Rough figures, taken from calculations and perturbed at random

approximate HSE06 predicts that Ge atom at an interstitial site in charge state +2 in InGaZnO4 (P2/m) (ordered crystalline) has a kinetic barrier to long-range diffusion (along [0 1 0]) of 1.31 eV.

approximate HSE06 gives a nearest-neighbor pair of titanium on the hafnium site and scandium at a hafnium site in polar orthorhombic HfO2 a defect-pair binding energy for Sc_Hf(-1) + Ti_Hf(0) → Sc_Hf–Ti_Hf(-1) of -0.61 eV.

approximate HSE06 gives a complex of a Cl_O substitution and Cl on the O site in monoclinic Ga2O3 a binding energy in the neutral charge state of -0.67 eV.

approximate HSE06 gives a complex of the Si_B substitutional defect and the N monovacancy at nearest-neighbour separation in h-BN (P63/mmc) (remark: Si_B–v_N(0) has rearranged away from the named sites) a position of the +1/0 level above the VBM of 1.34 eV.

approximate HSE06 predicts that a nearest-neighbor pair of a N atom occupying an O site and Ga replacing a Si atom in α-quartz SiO2 (P3221) has a 0/-1 thermodynamic level below the CBM of 4.64 eV.

approximate HSE06 predicts that the Cl_C-Si_C pair in 4H-SiC (P63mc) has a complex binding energy for total charge +2 of 0.11 eV.

approximate HSE06 predicts that La on Zr's site next to interstitial H in monoclinic ZrO2 (P21/c) has a thermodynamic 0/-2 level above the valence band of 4.16 eV.

approximate HSE06 gives tantalum migration by the interstitial mechanism in Al2O3 (R-3c) (corundum, charge +5) (remark: 1 of the search's elastic bands or relaxations gave no result, which could hide a lower path; In r2SCAN a form with the displaced host atom further from the guest, or the host further rearranged, lies up to 0.3 eV below the lowest compact form) a diffusion barrier (along [0 0 1]) of 5.35 eV.